Machine-learning estimates, not calculations

cubic CoAl(110) on a rhombohedral GaF3(10-14) substrate by ML-predicted r2SCAN+rVV10 (remark: this method failed a lab check: work of separation) => ideal work of separation (W_sep) 1.54 J/m²
fcc Cu(110) on a tetragonal Ca4As2O(001) substrate by ML-predicted r2SCAN+rVV10 (remark: this method failed a lab check: work of separation) => ideal work of separation (W_sep) 1.47 J/m²
P63/mcm Zr5Ge3(10-10) on P31c Si3N4(10-10) by ML-predicted r2SCAN+rVV10 (remark: this method failed a lab check: work of separation) => ideal work of separation (W_sep) 3.81 J/m²
cubic YB6(110) on an orthorhombic ScSi(010) substrate by ML-predicted r2SCAN+rVV10 => ideal work of separation (W_sep) 3.4 J/m²